Approximate values from a learned model for real and hypothetical materials (not calculations):

At the ML-r2SCAN level, the Ba_Y–Y_Ba double antisite in Ba<sub>6</sub>Y<sub>23</sub>Ag in Fm-3m (charge: 0) shows an energy to exchange two nearby atoms of 0.21 eV. At the ML-r2SCAN+rVV10 level, the Fe(110)/single-layer PtSe<sub>2</sub> junction shows a unrelaxed work of separation of 1.81 J/m². According to an ML model of a dielectric-dependent hybrid + spin-orbit coupling, the AgTaO<sub>3</sub>/KTaO<sub>3</sub> heterojunction (substrate: KNbO<sub>3</sub>(001)) (remark: this method failed a lab check) has a hole barrier from the first layer into the second of 0.62 eV. At the ML-r2SCAN+rVV10 level, RhSnTe in P2<sub>1</sub>/c shows an estimated band gap of 0.22 eV. At the ML-HSE06 level, ZrTa<sub>10</sub>H<sub>3</sub>Rh<sub>3</sub> in Imm2 shows an estimated band gap of 0.00 eV. According to ML-r2SCAN, Nb<sub>2</sub>CoSi<sub>2</sub> in C2/m has a plasma frequency of 2.04 eV. According to ML-r2SCAN, Ca<sub>2</sub>BiF<sub>2</sub> in I4/mmm has an estimated band gap of 0.00 eV. At the ML-r2SCAN level, a neutral protactinium-site vacancy in Ba<sub>4</sub>Pa<sub>2</sub>O<sub>9</sub> in P6<sub>3</sub>/m (Pa-rich conditions) shows a formation energy of 15.50 eV. According to ML-r2SCAN+rVV10, amorphous Si<sub>0.82</sub>Zr<sub>0.18</sub>O<sub>x</sub>N<sub>y</sub> (N/(N+O) = 0.25) (remark: a learned potential made the glass) has a formation energy of -2.52 eV/atom. According to ML-r2SCAN, a ScNiSi contact on InAs(001) has an interface energy of 0.26 J/m². According to ML-HSE06 + spin-orbit coupling, the GaSb/In<sub>0.6875</sub>Al<sub>0.25</sub>Ga<sub>0.0625</sub>As heterojunction (substrate: In<sub>0.55</sub>Ga<sub>0.45</sub>As(001)) (remark: this method failed a lab check) has a hole barrier from the first layer into the second of 0.94 eV. At the ML model of a learned potential level, amorphous As<sub>18</sub>B<sub>49</sub>Se<sub>33</sub> shows a density of 3.89 g/cm³. According to ML-r2SCAN+rVV10, the (110) surface of AgPaVS4 in Imma has a surface energy of 0.74 J/m². At the ML-r2SCAN level, a neutral zirconium-site vacancy in zirconium monosilicide in Cmcm (Zr-rich conditions) shows a formation energy of 3.97 eV. According to ML-r2SCAN+rVV10 with HSE06 band edges, I4/m Ti5Se4(100) on I4mm BaSrTi2O6(100) [perovskite (110)] (remark: this method failed a lab check) has an electron barrier of 0.06 eV. At the ML-r2SCAN with HSE06 band edges level, a ScNi<sub>2</sub>Ga contact on Ge(110) (remark: this method failed a lab check) shows an electron barrier of 0.38 eV.